A machine-learned model estimated all of the following values to approximate the stated functional; they are not calculations or measurements. Some random noise has been added.

For the Bi2Si2V cluster in germanium, the total association energy (energy released when the vacancy and all dopants come together, all species neutral) expected from estimated HSE06 is about 3.33 eV.
This section concerns N occupying one Se site and interstitial Ti in adjacent positions in the zinc-blende ZnSe lattice, whose binding energy (drop in energy from two distant neutral defects to one neutral pair) in estimated HSE06 is 3.51 eV.
For a defect pair in Ge with Br occupying one Ge site next to substitutional Fe (remark: all defects neutral), the pair binding energy at the estimated HSE06 level of theory is 1.8 eV.
Density functional theory with estimated HSE06 puts the capture energy (drop in energy on adding one neutral interstitial to the neutral cluster) for interstitial S bound to a vacancy with four Sn on neighbouring lattice sites in Si (Fd-3m) at about 2.99 eV.
For the 1NN complex of the Cr interstitial with one Hf atom in an interstitial position in zinc-blende InP, the pair stabilization energy (energy saved by combining two neutral defects into a neutral complex) at the estimated HSE06 level of theory is 1.42 eV.
Note on an extra N atom between lattice sites at the interface of Si(111) with an overlayer of Y (hcp) (remark: an idealized interface): bulk-to-interface transfer energy (dopant energy at the best interface site minus that in the semiconductor) with estimated r2SCAN is -2.92 eV.
In this work, the work of separation (relaxed, with the impurity staying on whichever surface gives the lower energy) for the interface between In(101) and C40-type TaSi2(11-21) containing H at 2/3 monolayer coverage (remark: this method has passed no lab check, and failed one on pairs that react) at the estimated r2SCAN+rVV10 level is 1.3 J/m².
If you need the interstitial trapping energy for interstitial C held at the vacancy-centred BiV cluster in silicon (remark: all defects neutral), estimated HSE06 gives about 4.75 eV.
According to estimated r2SCAN, the best-site segregation energy for the Ni3Sn4/Si(111) heterointerface hosting the S interstitial (remark: an idealized interface) equals -2.38 eV.
The estimated HSE06 number for the binding energy (drop in energy from two distant neutral defects to one neutral pair) of a single Hf interstitial next to N on the O sublattice in MgO (Fm-3m) is 5.63 eV.
Estimated r2SCAN+rVV10 work of separation (relaxed separated slabs minus the joined interface, per unit area, with the impurity on its preferred side) for W2C(111) (ζ-Fe2N structure) covered first with B at a coverage of 1/2 ML and then with Tl(0001) (remark: this method has passed no lab check, and failed one on pairs that react): about 1.3 J/m2.
For Se substituting for Si at the boundary between Si(110) and a film of Hf5Ge3 (remark: an idealized interface), we find the estimated r2SCAN energy of segregation (dopant at the optimal interface site minus dopant in the semiconductor) to be about -2.6 eV.
Method: estimated HSE06; property: binding energy (energy released when two neutral defects form a neutral pair); structure: SiC (F-43m) with the C monovacancy sitting right next to substitutional Mn on the Si site; value: about 2.6 eV.
Entry for Bi occupying one In site immediately neighbouring one Sb atom in place of a host In atom in zinc-blende InP: estimated HSE06 pair binding energy (energy of the isolated neutral defects minus that of the neutral pair) = 0.43 eV.
If you need the impurity-modified work of separation for the Au(001)/LiTaO3(10-10) (lithium niobate structure) stack with Mg at 14.2 atoms per nm² between the layers (remark: not checked against measurements), estimated r2SCAN gives 0.5 J/m².
Estimated r2SCAN puts the segregation energy (minimum dopant energy over interface sites minus its energy within the semiconductor) for the Zn-on-Ge substitution at the junction of CuGa2 (relaxed from COD 1524302) and Ge(110) (remark: an idealized interface) at -0.4 eV.
Estimated r2SCAN+rVV10 predicts the relaxed interfacial work of separation for the Sb(0001)-on-Nb-ended aluminium diboride-type NbB2(0001) interface carrying H at a dose of 3.7e14 cm^-2 (remark: this method has passed no lab check, and failed one on pairs that react) to be 1.67 J/m2.
Here the relaxed work of adhesion for an overlayer of Mg(0001) on rhombohedral MoB2-type MoB2(10-14) with N at 1/3 monolayer coverage at the buried interface (remark: not checked against measurements) is given by estimated r2SCAN as 2.33 J/m².
